Estimates, from a fitted model

For each compound: ML-estimated average atomic volume [Å³/atom]; ML-estimated bulk modulus [gigapascals]
BaKEuSi₃O₉: 14.74 76
Ca6YbGe2HO4: 17.83 73
Ag₂Mg₃SeO₈ [Fd3̄m]: 11.53 120
NGe: 13.80 80
LaGe₃ [Pm3̄m]: 21.5 67
Ca₂S₇H₂Se₂: 20.8 29
Ba₅Ru₂BrO₉: 18.49 72
LiCrH6C4N2F4: 10.38 19
PdCu₂ [Fd3̄m]: 12.80 160
TmMn₆BrO₇: 13.54 110
C₆F₄I₅Mo₂Se₄: 24.7 12
Te₄H₆FO₆Tb: 14.52 31
Ce2Mn3Cu9Bi3Sb7: 20.7 70
CuSbPt: 17.23 140
K₂Er₄Cu₄S₉ [C2/m]: 20.9 60
CsSb₃Se₅ [P2₁/c]: 30.9 21
CeScZn: 24.8 47
Na₄Mn₂V₀.₁₆P₁.₈₄O₇F₆: 12.13 61
Yb₀.₉₆Ce₀.₀₄BiAu [F4̄3m]: 26.2 71
Sr₃La₂As₄O₁₂: 15.76 64
Ba3Ca2P4: 29.4 41
Gd2B2Te5: 26.9 38
Rb₂Na₅B₇O₁₄: 12.16 44
Mg₆Cr₄O₉F₆: 10.19 140